Q: What does an ML model of a dielectric-dependent hybrid with spin–orbit coupling give for the SrHfO3/PbHf0.5Zr0.5O3 heterojunction, pseudomorphic on K0.5Na0.5NbO3(001) (remark: this method failed a lab check)?
A: The electron barrier from the first layer into the second is -2.11 eV.